Learned estimates of DFT results for known or invented materials (not calculations):

compound & space group & theory & remark & result \\
\hline
monoclinic YHf$_{8}$Sn$_{8}$As$_{4}$Ir$_{6}$(10$\bar{1}$) surface & Pm & ML-r2SCAN & - & vacuum work function 4.10 eV \\
CdTe/Zn0.0625Cd0.9375Se0.125Te0.875 on CdTe(001) & - & ML-HSE06 with spin–orbit coupling & this method failed a lab check & conduction band offset of the second layer with respect to the first layer -0.13 eV \\
β-Al$_{0.5}$In$_{0.25}$Ga$_{1.25}$O$_{3}$–β-Al$_{0.5}$Ga$_{1.5}$O$_{3}$ heterointerface, (010) orientation, at the in-plane lattice constant of β-Al$_{0.25}$In$_{0.25}$Ga$_{1.5}$O$_{3}$ & - & an ML model of a dielectric-dependent hybrid with spin–orbit coupling & this method failed a lab check & valence band offset of the first layer with respect to the second layer 0.01 eV \\
amorphous Sc68Y20Sr12 oxide & - & an ML model of a learned potential & - & ρ 4.16 g cm⁻³ \\